These calculated values have been blurred a little, so none is exact

We ran approximate DFT-HSE06 on Hf on Al's site next to interstitial H in theta-Al2O3 (space group C2/m) and found that its pairing energy for Hf_Al• + Hᵢ′ → (Hf_Al-Hᵢ)× (isolated defects minus complex) is 1.1 eV.
When Ge on Si's site next to a vacancy of O in α-quartz SiO2 (space group P3221) is calculated with approximate DFT-HSE06 (remark: Ge_Si–v_O(+2) may not be converged), the pairing energy for Fermi energy at the valence band edge (isolated defects minus complex) is 0.59 eV.
We ran approximate DFT-HSE06 on a zirconium–yttrium defect pair (Zr_Hf–Y_Hf) in monoclinic HfO₂ (space group P2₁/c) and found that its pairing energy for Fermi energy at mid-gap (isolated defects minus complex) is -0.01 eV.
We ran approximate DFT-HSE06 on a lithium–nitrogen defect pair (Liᵢ–N_O) in monoclinic Ga₂O₃ and found that its pairing energy for N_O′ + Liᵢ• → (N_O-Liᵢ)× (isolated defects minus complex) is 0.56 eV.
When N on O's site next to Y on Zr's site in HfZrO4 (space group Pc) (an ordered alloy) is calculated with approximate DFT-HSE06, the pairing energy for N_O••• + Y_Zr′ → (N_O-Y_Zr)•• (isolated defects minus complex) is 0.32 eV.
When a manganese–calcium defect pair (Mn_Ga–Ca_Ga) in GaN is calculated with approximate DFT-HSE06, the pairing energy for Ca_Ga′ + Mn_Ga′ → (Ca_Ga-Mn_Ga)′′ (isolated defects minus complex) is -0.94 eV.
We ran approximate DFT-HSE06 on a fluorine–phosphorus defect pair (Fᵢ–P_C) in 4H-CSi (space group P6₃mc) (remark: P_C–F_i(+2) is lower with its parts further apart) and found that its pairing energy for Fermi energy at the valence band edge (isolated defects minus complex) is -0.15 eV.
When an antimony–arsenic defect pair (Sb_Si–As_Si) in zinc-blende GeSi (alloy with ordered site occupancy) is calculated with approximate DFT-HSE06, the pairing energy for As_Si• + Sb_Si• + e⁻ → (As_Si-Sb_Si)• (isolated defects minus complex) is -0.48 eV.
When a silicon–zinc defect pair (Siᵢ–Zn_Si) in Si is calculated with approximate DFT-HSE06 (remark: Zn_Si–Si_i(0) has rearranged away from the named sites), the pairing energy for Fermi energy at the conduction band edge (isolated defects minus complex) is 2.62 eV.
We ran approximate DFT-HSE06 on Mg on Al's site next to a vacancy of N in wurtzite AlN (space group P63mc) and found that its pairing energy for Mg_Al′ + V_N× → (Mg_Al-V_N)′ (isolated defects minus complex) is 0.56 eV.
We ran approximate DFT-HSE06 on an oxygen–tantalum defect pair (Oᵢ–Ta_Zr) in m-O₂Zr and found that its pairing energy for Ta_Zr• + Oᵢ• → (Ta_Zr-Oᵢ)•• (isolated defects minus complex) is 0.11 eV.
We ran approximate DFT-HSE06 on a magnesium–gallium defect pair (Mg_Ga–Ga_As) in AsGa and found that its pairing energy for Ga_As• + Mg_Ga′ + 3 h⁺ → (Ga_As-Mg_Ga)••• (isolated defects minus complex) is 0.64 eV.
When a vacancy–silicon defect pair (V_Al–Si_Al) in rhombohedral AlLaO₃ (space group R-3c) is calculated with approximate DFT-HSE06 (remark: the host may rearrange around Si_Al–v_Al(+2); the host may rearrange around v_Al(+1)), the pairing energy for Si_Al• + V_Al• → (Si_Al-V_Al)•• (isolated defects minus complex) is 0.1 eV.
We ran approximate DFT-HSE06 on a lithium–boron defect pair (Li_Be–B_Be) in wurtzite BeO (space group P6₃mc) and found that its pairing energy for neutral defects (isolated defects minus complex) is 7.95 eV.
We ran approximate DFT-HSE06 on a vacancy–tantalum defect pair (V_W–Ta_W) in 2H-Se₂W and found that its pairing energy for Ta_W′ + V_W× + h⁺ → (Ta_W-V_W)× (isolated defects minus complex) is 0.72 eV.
We ran approximate DFT-HSE06 on Zr on Y's site next to a vacancy of Y in cubic Y2O3 (space group Ia-3) (remark: the host may rearrange around Zr_Y–v_Y(+1)) and found that its pairing energy for Zr_Y• + V_Y× → (Zr_Y-V_Y)• (isolated defects minus complex) is 0.48 eV.
When a sodium–gallium defect pair (Na_Sn–Ga_Sn) in α-OSn is calculated with approximate DFT-HSE06, the pairing energy for Fermi energy at the conduction band edge (isolated defects minus complex) is 0.08 eV.
When a lithium–sulfur defect pair (Liᵢ–S_O) in OZn is calculated with approximate DFT-HSE06, the pairing energy for neutral defects (isolated defects minus complex) is -0.24 eV.
When La on Hf's site next to N on O's site in HfSiO4 (space group I41/amd) is calculated with approximate DFT-HSE06, the pairing energy for La_Hf′ + N_O• → (La_Hf-N_O)× (isolated defects minus complex) is 0.81 eV.
When a gallium–boron defect pair (Ga_Mg–B_Mg) in MgO is calculated with approximate DFT-HSE06, the pairing energy for neutral defects (isolated defects minus complex) is 1.3 eV.
We ran approximate DFT-HSE06 on an oxygen–nitrogen defect pair (O_S–N_S) in tungstenite (S₂W) (space group P6₃/mmc) (remark: N_S–O_S(0) has its parts in two layers) and found that its pairing energy for Fermi energy at the valence band edge (isolated defects minus complex) is 0.22 eV.
When a hydrogen–aluminum defect pair (Hᵢ–Al_C) in diamond (C) is calculated with approximate DFT-HSE06, the pairing energy for Al_C′ + Hᵢ× → (Al_C-Hᵢ)′ (isolated defects minus complex) is -0.36 eV.
When a vacancy–nitrogen defect pair (V_O–N_O) in sinoite (N₂OSi₂) is calculated with approximate DFT-HSE06, the pairing energy for N_O× + V_O• → (N_O-V_O)• (isolated defects minus complex) is 1.08 eV.
We ran approximate DFT-HSE06 on a nitrogen–nitrogen defect pair (N_O–N_O) in monoclinic GaInO₄Zn (space group P2/m) (alloy with ordered site occupancy) and found that its pairing energy for N_O′ + N_O′ → (N_O-N_O)′′ (isolated defects minus complex) is 0.05 eV.